Output of a DFT surrogate for known or invented materials:

Er5Si3 contact on CdZnTe2(110) by ML-r²SCAN → specific interfacial energy -0.43 J m⁻²
monoclinic SH4Co(HCO2)Cl2 (C2/c) by ML-r²SCAN+U+rVV10 → effective mass of holes 7.5 m_0
Sr5O2(VO4)2 (P21) by ML-HSE → predicted band gap Eg 3.37 eV
Fe3Ge contact on AlGaAs2(001) by ML-r²SCAN with HSE06 band edges (remark: this method failed a lab check) → electron injection barrier 0.88 eV
junction between Ba0.5Ca0.5TiO3 and BaTiO3, strained to Y0.5Bi0.5ScO3 (001) by an ML model of a dielectric-dependent hybrid + spin-orbit coupling (remark: this method failed a lab check) → conduction band offset (BaTiO3 relative to Ba0.5Ca0.5TiO3) -0.08 eV
cubic Mg5Ti12MoN20(1 0 0) (Fm-3m) by ML-RPBE → ΔE_ads(CO) at the RPBE level -0.96 eV
Zr2S (Pnma) by ML-HSE → predicted band gap Eg 0.00 eV
junction between GaAs and Hg0.6875Mg0.3125S, strained to GaAs (001) by ML-HSE06 + spin-orbit coupling (remark: this method failed a lab check) → valence band offset (GaAs relative to Hg0.6875Mg0.3125S) 0.91 eV
orthorhombic Hf3Th2Al3Cu4(0 0 1) (Pmmn) by ML-r²SCAN → vacuum work function 3.41 eV
As(01-12)/MoS2 monolayer contact by ML-r²SCAN+rVV10 → energy per unit area to separate the interface into unrelaxed slabs 0.38 J m⁻²
Mg3Au on amorphous Al2O3 by ML-r²SCAN (remark: a learned potential made the glass; this method failed a lab check) → effective work function 3.44 eV
cubic Ca6GeO8 (Fm-3m) by ML-HSE → predicted band gap Eg 4.38 eV
a-B-Nb-Si (23 at.% Nb and 9 at.% Si, balance B) by ML-r²SCAN (remark: a learned potential made the glass) → formation energy -0.18 eV/atom
tetragonal InOsNb (I4mm) by ML-r²SCAN → predicted band gap Eg 0.00 eV
monoclinic Y2TaAlO6 (P21/c) by ML-r²SCAN+U → electron band mass 3.2 m_0
cubic Ca12Co6Sn (Im-3) by ML-r²SCAN → modulus of rigidity 17.9 GPa
P212121 GeF2(011) on R-3 CdPtF6(11-20) by ML-r²SCAN+rVV10 (remark: this method failed a lab check) → work of interfacial separation 0.62 J m⁻²
rhombohedral Co2TiNi9 (R-3m) by ML-r²SCAN → modulus of rigidity 101 GPa
hexagonal Li2Fe12P7 (P-6) by ML-r²SCAN → modulus of rigidity 79 GPa
tetragonal LaPdMg3 (I4mm), paired Mg-on-Pd and Pd-on-Mg antisites, charge: 0 by ML-r²SCAN → formation energy of a pair of neighbouring anti-site defects 0.71 eV
monoclinic GeS2O5(1 0 0) (P21) by ML-r²SCAN → valence band maximum below the vacuum level 7.07 eV
amorphous Ga32Mg33Se25S10 by ML-r²SCAN with HSE06's shift (remark: a learned potential made the glass; this method failed a lab check) → predicted Tauc optical gap 1.79 eV
a-S-Ga-Si (24 at.% Ga and 15 at.% Si, balance S) by ML-HSE (remark: a learned potential made the glass) → predicted bandgap without tail states 3.15 eV
amorphous Si70Y30 oxide by ML-HSE (remark: a learned potential made the glass) → predicted electronic gap counting tail states 5.84 eV